Approximate values: calculated results with some random noise added.

For the highest saddle-point energy for solute jumps for migration of the Ti_Zn–Va_Zn pair in wurtzite ZnO (P63mc, no. 186, q = 0), the approximate r2SCAN meta-GGA value is about 1.69 eV.
Note that the approximate r2SCAN meta-GGA site-energy difference ΔE (In0.5Ga0.5P interior − GaAs interior) for Al in place of Ga or In at the interface of In0.5Ga0.5P on GaAs(001) (1.56×10¹⁴ per cm²) is -0.1 eV.
The electron SBH shift that approximate r2SCAN (VASP, unrelaxed, k points: 4, spin orbit: False) assigns to Sb for Si in plane 4 (site 3, with 4 Si as neighbours) at a contact of amorphous Ni0.50Si0.50 on Si, sample 4 is -1.0 eV.
The value we adopt for the approximate HSE06 hybrid DFT migration barrier along [0 0 1] of C migration by the interstitial mechanism in HfSiO4 (I41/amd, zircon-type, charge +4) is about 1.6 eV.
Approximate HSE06 hybrid DFT | S on O's site next to a vacancy of O in β-Ga2O3 (C2/m) | metastable E_c − ε(4+/3+) | about 2.5 eV
Going by approximate r2SCAN+rVV10 with HSE06 band edges, the band offset VBM(SnSe) − VBM(AgGaSe2) for SnSe(100) (Pnma)/AgGaSe2(101) should be about 1.10 eV.
